# Estimates from a network trained on simulations for known or invented materials (not simulated directly)

Calculations on tetragonal TaP(001)/cubic Ca(111) with ML-r2SCAN+rVV10 (remark: this method failed a lab check) yield a work of separation of 2.71 J/m². Calculations on cubic ZnFe2O4(100)/orthorhombic MgTe2O5(010) with ML-r2SCAN+rVV10 (remark: this method failed a lab check) yield a work of separation of 1.61 J/m². Calculations on cubic BaTe(100)/cubic SrTiO3(100), fit 3 with ML-r2SCAN+rVV10 (remark: this method failed a lab check) yield a work of separation of 0.63 J/m². With ML-r2SCAN+rVV10, we obtain for hexagonal NbN(10-11)/cubic GaAs(110) (remark: this method failed a lab check) a work of separation of 2.50 J/m². With ML-r2SCAN+rVV10, we obtain for orthorhombic Cd2GeAs4(001)/cubic Cu(100) (remark: this method failed a lab check) a work of separation of 1.63 J/m². With ML-r2SCAN+rVV10, we obtain for P3121 GeO2(10-11) on P4/nmm BaHfN2(001) (remark: this method failed a lab check) a work of separation of 1.83 J/m². With ML-r2SCAN+rVV10, we obtain for P6/mmm YSi2(10-11) on I-42d CdSnP2(100) (remark: this method failed a lab check) a work of separation of 1.04 J/m². Calculations on P63/mmc V2AlC(0001) on Fm-3m CrN(100) with ML-r2SCAN+rVV10 (remark: this method failed a lab check) yield a work of separation of 3.86 J/m². Calculations on trigonal ZrS2(0001)/cubic BaMoO3(100) with ML-r2SCAN+rVV10 (remark: this method failed a lab check) yield a work of separation of 1.16 J/m². With ML-r2SCAN+rVV10, we obtain for tetragonal BaHfN2(001)/cubic LiTl(110) (remark: this method failed a lab check) a work of separation of 0.71 J/m². Calculations on trigonal Sb2Te(0001)/ZnSnO3(0001) [R-3] with ML-r2SCAN+rVV10 (remark: this method failed a lab check) yield a work of separation of 0.46 J/m². Calculations on I4/m Hf5Te4(100) on Pm-3m BaSnO3(100) with ML-r2SCAN+rVV10 (remark: this method failed a lab check) yield a work of separation of 1.45 J/m².